According to an ML model of a dielectric-dependent hybrid+SOC, β-AlIn0.25Ga0.75O3/β-(In0.25Ga0.75)2O3, pseudomorphic on β-Ga2O3(010) (remark: this method failed a lab check) has a barrier height for holes going from β-AlIn0.25Ga0.75O3 to β-In0.5Ga1.5O3 of -0.12 eV. According to an ML model of a dielectric-dependent hybrid+SOC, Ba0.5Pb0.5SnO3/K0.5Ag0.5TaO3, pseudomorphic on YInO3(001) (remark: this method failed a lab check) has a barrier height for holes going from Ba0.5Pb0.5SnO3 to K0.5Ag0.5TaO3 of -0.09 eV. At the ML model of a dielectric-dependent hybrid+SOC level, SrHf0.25Ge0.75O3/PbSnO3 on PbSnO3(001) (remark: this method failed a lab check) shows a barrier height for holes going from SrHf0.25Ge0.75O3 to PbSnO3 of -0.50 eV. At the ML model of a dielectric-dependent hybrid+SOC level, BiScO3/CaSnO3 on SrTiO3(001) (remark: this method failed a lab check) shows a barrier height for holes going from BiScO3 to CaSnO3 of 1.72 eV. At the ML model of a dielectric-dependent hybrid+SOC level, β-(Al0.375Ga0.625)2O3/β-Al0.5In0.5GaO3, pseudomorphic on β-Al0.25Ga1.75O3(010) (remark: this method failed a lab check) shows a barrier height for holes going from β-Al0.75Ga1.25O3 to β-Al0.5In0.5GaO3 of -0.22 eV. According to an ML model of a dielectric-dependent hybrid+SOC, KTa0.5Sb0.5O3/LaAl0.5Sc0.5O3 on LSAT(001) (remark: this method failed a lab check) has a barrier height for holes going from KTa0.5Sb0.5O3 to LaAl0.5Sc0.5O3 of -0.61 eV. According to an ML model of a dielectric-dependent hybrid+SOC, LaScO3/LaGaO3 on PrScO3(001) (remark: this method failed a lab check) has a barrier height for holes going from LaScO3 to LaGaO3 of -0.07 eV. At the ML model of a dielectric-dependent hybrid+SOC level, β-(Al0.375Ga0.625)2O3/β-Al0.5In0.5GaO3, pseudomorphic on β-Al0.75Ga1.25O3(001) (remark: this method failed a lab check) shows a barrier height for holes going from β-Al0.75Ga1.25O3 to β-Al0.5In0.5GaO3 of -0.37 eV. At the ML model of a dielectric-dependent hybrid+SOC level, La0.5Bi0.5LuO3/BaZrO3 on LaInO3(001) (remark: this method failed a lab check) shows a barrier height for holes going from La0.5Bi0.5LuO3 to BaZrO3 of 1.18 eV. According to an ML model of a dielectric-dependent hybrid+SOC, Sr0.5Pb0.5Zr0.5Sn0.5O3/PbZr0.5Sn0.5O3, pseudomorphic on Ca0.5Pb0.5Zr0.5Hf0.5O3(001) (remark: this method failed a lab check) has a barrier height for holes going from Sr0.5Pb0.5Zr0.5Sn0.5O3 to PbZr0.5Sn0.5O3 of 0.00 eV. At the ML model of a dielectric-dependent hybrid+SOC level, PbZr0.75Ti0.25O3/La0.5Y0.5ScO3, pseudomorphic on BaSnO3(001) (remark: this method failed a lab check) shows a barrier height for holes going from PbZr0.75Ti0.25O3 to La0.5Y0.5ScO3 of 0.81 eV. According to an ML model of a dielectric-dependent hybrid+SOC, β-Ga2O3/β-(Al0.625Ga0.375)2O3, pseudomorphic on β-Ga2O3(001) (remark: this method failed a lab check) has a barrier height for holes going from β-Ga2O3 to β-Al1.25Ga0.75O3 of 0.19 eV. At the ML model of a dielectric-dependent hybrid+SOC level, β-Al0.25In0.25Ga1.5O3/β-Al0.75In0.5Ga0.75O3, pseudomorphic on β-In0.25Ga1.75O3(010) (remark: this method failed a lab check) shows a barrier height for holes going from β-Al0.25In0.25Ga1.5O3 to β-Al0.75In0.5Ga0.75O3 of 0.00 eV. At the ML model of a dielectric-dependent hybrid+SOC level, SrHfO3/Ba0.5Sr0.5Zr0.75Sn0.25O3 on BaSnO3(001) (remark: this method failed a lab check) shows a barrier height for holes going from SrHfO3 to Ba0.5Sr0.5Zr0.75Sn0.25O3 of 0.04 eV. At the ML model of a dielectric-dependent hybrid+SOC level, PbTiO3/CaZrO3, pseudomorphic on K0.5Ag0.5TaO3(001) (remark: this method failed a lab check) shows a barrier height for holes going from PbTiO3 to CaZrO3 of 1.51 eV. At the ML model of a dielectric-dependent hybrid+SOC level, PbHfO3/BaZr0.5Sn0.5O3 on PbHf0.5Sn0.5O3(001) (remark: this method failed a lab check) shows a barrier height for holes going from PbHfO3 to BaZr0.5Sn0.5O3 of 1.22 eV. According to an ML model of a dielectric-dependent hybrid+SOC, Sr0.5Ca0.5Zr0.75Hf0.25O3/Ba0.5Sr0.5TiO3, pseudomorphic on LaInO3(001) (remark: this method failed a lab check) has a barrier height for holes going from Sr0.5Ca0.5Zr0.75Hf0.25O3 to Ba0.5Sr0.5TiO3 of -0.93 eV. According to an ML model of a dielectric-dependent hybrid+SOC, Ba0.5Sr0.5Zr0.25Hf0.75O3/SrZrO3 on La0.5Bi0.5Sc0.5Y0.5O3(001) (remark: this method failed a lab check) has a barrier height for holes going from Ba0.5Sr0.5Zr0.25Hf0.75O3 to SrZrO3 of 0.02 eV. At the ML model of a dielectric-dependent hybrid+SOC level, β-Al0.75In0.25GaO3/β-Al1.5Ga0.5O3 on β-Ga2O3(−201) (remark: this method failed a lab check) shows a barrier height for holes going from β-Al0.75In0.25GaO3 to β-Al1.5Ga0.5O3 of 0.42 eV. At the ML model of a dielectric-dependent hybrid+SOC level, KTa0.25Nb0.75O3/KTaO3, pseudomorphic on PbHf0.25Sn0.75O3(001) (remark: this method failed a lab check) shows a barrier height for holes going from KTa0.25Nb0.75O3 to KTaO3 of 0.19 eV. According to an ML model of a dielectric-dependent hybrid+SOC, β-Al0.25In0.5Ga1.25O3/β-Ga2O3 on β-Al0.75Ga1.25O3(010) (remark: this method failed a lab check) has a barrier height for holes going from β-Al0.25In0.5Ga1.25O3 to β-Ga2O3 of 0.21 eV. At the ML model of a dielectric-dependent hybrid+SOC level, β-Al1.5Ga0.5O3/β-Al0.75In0.25GaO3 on β-Al0.75Ga1.25O3(001) (remark: this method failed a lab check) shows a barrier height for holes going from β-Al1.5Ga0.5O3 to β-Al0.75In0.25GaO3 of -0.30 eV. According to an ML model of a dielectric-dependent hybrid+SOC, KTa0.5Sb0.5O3/K0.5Na0.5NbO3, pseudomorphic on AgTaO3(001) (remark: this method failed a lab check) has a barrier height for holes going from KTa0.5Sb0.5O3 to K0.5Na0.5NbO3 of -0.58 eV. According to an ML model of a dielectric-dependent hybrid+SOC, β-Al1.25In0.5Ga0.25O3/β-Al0.5In0.25Ga1.25O3, pseudomorphic on β-Ga2O3(−201) (remark: this method failed a lab check) has a barrier height for holes going from β-Al1.25In0.5Ga0.25O3 to β-Al0.5In0.25Ga1.25O3 of -0.05 eV.